Learned estimates of DFT results for possibly hypothetical materials (not calculations)

Compound; Symmetry; Method; Dimensionless Fröhlich hole–phonon coupling constant
C₆H₃O₂NCl₂; P-1; ML-r2SCAN; 3.8
CsSi₃As₃; Cmc2₁; ML-r²SCAN+rVV10 and r²SCAN; 0.75
Si3Bi2O10; Pnma; ML-r²SCAN+rVV10 and r²SCAN; 6.2
Zn₃Cd₃Te₄SeO; Fdd2; ML-r²SCAN+rVV10 and r²SCAN; 0.84
CsAg₂HCl₂; P2₁/m; ML-r²SCAN+rVV10 and r²SCAN; 6.0
Mg₂In₂Te₅; C2; ML-r²SCAN+rVV10 and r²SCAN; 0.90
MgLa₂S₄; Fd-3m; ML-r2SCAN; 2.70
Sr₂CaMgP₂F₂; P4/nmm; ML-r2SCAN; 3.03
Ba₃Sr₃Co₂N₆; C2/c; ML-r2SCAN; 3.19
BaSn₂S₃; P2₁/m; ML-r²SCAN+rVV10 and r²SCAN; 1.53
AlCrO₄; P3; ML-r²SCAN+rVV10 and r²SCAN; 4.4
C26H34N4O6S2; P-1; ML-r2SCAN; 5.7
Mg₃ZnCd₄Se₈; R3m; ML-r2SCAN; 1.35
ScLuO₃; Pnma; ML-r2SCAN; 3.7
Rb₂Pt(CSb)₄; Pnma; ML-r2SCAN; 1.38
Y3Ge4Rh3Se19; R-3; ML-r2SCAN; 1.12
Sc₂WO₆; P2₁/c; ML-r2SCAN; 4.5
In2WF6; Fmmm; ML-r²SCAN+rVV10 and r²SCAN; 4.7
CaAl₄ON₄; R3m; ML-r2SCAN; 2.69
barium selenide; P-62m; ML-r²SCAN+rVV10 and r²SCAN; 2.84
HgZn2NpO6; P-1; ML-r2SCAN; 8.4
Cs₃Na₃Ga₂P₄; P-3c1; ML-r²SCAN+rVV10 and r²SCAN; 2.22
C₁₃H₁₁N₃O; P-1; ML-r2SCAN; 3.7
MgCdGe₂Se₄; I-42m; ML-r²SCAN+rVV10 and r²SCAN; 1.08
Al₂ZrO₅; Cmcm; ML-r2SCAN; 3.5
TcCd11As24; C222; ML-r2SCAN; 0.48
KNd₂AgS₄; Cmcm; ML-r2SCAN; 2.36
KLi₂ICl₂; P2₁/m; ML-r²SCAN+rVV10 and r²SCAN; 6.7
Bi₂S₂(S₂); C2/m; ML-r2SCAN; 1.15
Ca₃Tl₂Si₆O₁₇; Cmmm; ML-r2SCAN; 10.1
aluminum niobate; Pnc2; ML-r2SCAN; 3.6
Mg₂AlSbN₄; Pmn2₁; ML-r2SCAN; 1.67